Estimated by a model fitted to DFT

Calculations on W5Si3(101) deposited on Fe3Al2Si4(010) with ML-estimated r²SCAN+rVV10 yield a work of separation of 3.79 J/m².

With ML-estimated r²SCAN+rVV10, we obtain for AuSn(0001) deposited on CeO2(111) (remark: this method failed a lab check: work of separation) a work of separation of 0.9 J/m².

Calculations on Mo2N(100) deposited on TaNi2(110) with ML-estimated r²SCAN+rVV10 yield a work of separation of 4.19 J/m².

Calculations on Nb3Au(110) deposited on NaAlF4(010) with ML-estimated r²SCAN+rVV10 (remark: this method failed a lab check: work of separation) yield a work of separation of 0.61 J/m².